Machine-learning estimates, not calculations

[estimated r2SCAN+rVV10] Ta(110) deposited on V-terminated V3Si(001) (A15 type) (remark: this method has passed no lab check, and failed one on pairs that react): work of separation = 4.47 J/m²
[estimated r2SCAN+rVV10] Nb5Si3(110) [I4/mcm] on top of MoO2(100) [P4_2/mnm]: work of separation = 2.71 J/m²
[estimated r2SCAN+rVV10] Pnma ZrPtGe(100) on Pm-3m SrTiO3(110) (remark: this method failed a lab check: work of separation): work of separation = 2.22 J/m²
[estimated r2SCAN+rVV10] Ta2Ni(110) [I4/mcm] on top of VTc(111) [Pm-3m]: work of separation = 5.25 J/m²
[estimated r2SCAN+rVV10] Pnma Ca2Ge(011) on Pnma YF3(101): work of separation = 0.92 J/m²
[estimated r2SCAN+rVV10] PrHg(111) [Pm-3m] on top of Ti5Se4(100) [I4/m]: work of separation = 1.43 J/m²
[estimated r2SCAN+rVV10] LiI(110) [Fm-3m] on top of AlInAs2(112) [P-4m2] [zincblende (110)]: work of separation = 0.64 J/m²
[estimated r2SCAN+rVV10] Na4OI2(001) [I4/mmm] on top of As2SO6(001) [P2_12_12]: work of separation = 0.26 J/m²
[estimated r2SCAN+rVV10] CdTe(100) [F-43m] on top of KTaO3(100) [Pm-3m]: work of separation = 0.36 J/m²
[estimated r2SCAN+rVV10] Sb(0001) [R-3m] on top of PtSe2(0001) [P-3m1]: work of separation = 0.35 J/m²
[estimated r2SCAN+rVV10] CdO(100) [Fm-3m] on top of BaSiO3(001) [P2_12_12_1]: work of separation = 0.67 J/m²
[estimated r2SCAN+rVV10] Pnma TiSi(210) on I4/m Nb4N5(001): work of separation = 1.87 J/m²
[estimated r2SCAN+rVV10] Hf(0001) deposited on B-terminated ReB2(0001) (rhenium diboride type) (remark: this method has passed no lab check, and failed one on pairs that react): work of separation = 5.09 J/m²
[estimated r2SCAN+rVV10] Rh(100) [Fm-3m] on top of BiOBr(001) [P4/nmm] (remark: this method failed a lab check: work of separation): work of separation = 0.88 J/m²
[estimated r2SCAN+rVV10] Ba(110) deposited on NbC(001) (rock salt type) (remark: this method has passed no lab check, and failed one on pairs that react): work of separation = 1.32 J/m²
[estimated r2SCAN+rVV10] BiTi8O7(010) [Cmmm] on top of Ca2AsI(0001) [R-3m] (remark: this method failed a lab check: work of separation): work of separation = 0.39 J/m²
[estimated r2SCAN+rVV10] NaTmS2(0001) [R-3m] on top of TlInS2(0001) [P6_3/mmc]: work of separation = 0.93 J/m²
[estimated r2SCAN+rVV10] P4/nmm ZrSiS(001) on P63/mmc MoTe2(0001) (remark: this method failed a lab check: work of separation): work of separation = 0.32 J/m²
[estimated r2SCAN+rVV10] YP(100) [Fm-3m] on top of W2B(211) [I4/mcm]: work of separation = 2.71 J/m²
[estimated r2SCAN+rVV10] Zn(0001) deposited on ZrO2(100) (polar orthorhombic hafnia structure) (remark: this method failed a lab check: a work of adhesion's change between two substrates): work of separation = 0.57 J/m²
[estimated r2SCAN+rVV10] I41/amd MoB(001) on Pmc21 AlGaN2(010) [wurtzite (10-10)] (remark: this method failed a lab check: work of separation): work of separation = 2.13 J/m²
[estimated r2SCAN+rVV10] RuAl(110) deposited on VSi2(0001) (C40 type) (remark: this method has passed no lab check, and failed one on pairs that react): work of separation = 4.53 J/m²
[estimated r2SCAN+rVV10] Au(001) deposited on Sn-terminated CaSnO3(010) (orthorhombic perovskite type) (remark: this method failed a lab check: a work of adhesion's change between two substrates): work of separation = 1.17 J/m²
[estimated r2SCAN+rVV10] Ca2Ge(100) [Pnma] on top of Er2O2Se(0001) [P-3m1]: work of separation = 0.84 J/m²
[estimated r2SCAN+rVV10] Co2FeGa(100) [Fm-3m] on top of PtGe2(110) [Pnnm]: work of separation = 3.11 J/m²
[estimated r2SCAN+rVV10] Pb2O3(100) [P2_1/c] on top of Co3O4(110) [Fd-3m]: work of separation = 1.4 J/m²
[estimated r2SCAN+rVV10] Er(10-10) [P6_3/mmc] on top of Mo3Al2C(100) [P4_132]: work of separation = 3.79 J/m²
[estimated r2SCAN+rVV10] Pt2Si3(0001) [P6_3/mmc] on top of SrSn2As2(0001) [R-3m]: work of separation = 1.06 J/m²
[estimated r2SCAN+rVV10] K2PdCl4(001) [P4/mmm] on top of BeS(100) [F-43m]: work of separation = 0.54 J/m²
[estimated r2SCAN+rVV10] I4/mcm Ta2B(001) on Fm-3m Li2Se(110) (remark: this method failed a lab check: work of separation): work of separation = 1.22 J/m²
[estimated r2SCAN+rVV10] Nb4AlC3(0001) [P6_3/mmc] on top of K3Bi(10-10) [P6_3/mmc] (remark: this method failed a lab check: work of separation): work of separation = 0.95 J/m²
[estimated r2SCAN+rVV10] ZrRh3(100) [Pm-3m] on top of AlGaAs2(001) [P-4m2] [zincblende (100)] (remark: this method failed a lab check: work of separation): work of separation = 3.25 J/m²